These calculated values have been blurred a little, so none is exact

Formula & Space group & Case & Theory & Remark & Result \\
\hline
theta-Al2O3 & C2/m & F on O's site next to F on O's site & approximate HSE06 & - & complex binding energy for total charge +2 0.02 eV \\
crystalline InGaZnO4, with Ga and Zn ordered in rows & - & Si on Ga's site next to Zn on Ga's site & approximate HSE06 & - & binding energy for all-neutral constituents 2.89 eV \\
monoclinic HfO2 & P21/c & interstitial H atom as a nearest neighbour of a single Ca atom replacing Hf & approximate HSE06 & the host may rearrange around Ca_Hf–H_i(+1) & position of the +1/-1 level above the VBM 1.18 eV \\
diamond cubic Si & - & single Se atom replacing Si immediately neighbouring Se occupying one Si site & approximate HSE06 & - & pair binding energy for a Fermi level at mid-gap 1.8 eV \\
4H-SiC & - & Sc on Si's site next to Sc on Si's site & approximate HSE06 & - & complex binding energy, Sc_Si(-1) + Sc_Si(0) → Sc_Si–Sc_Si(-1) 0.12 eV \\
wurtzite GaN & - & complex of Sc at a Ga site and a Li interstitial & approximate HSE06 & - & Fermi-level-dependent binding energy at the conduction band's bottom 0.25 eV \\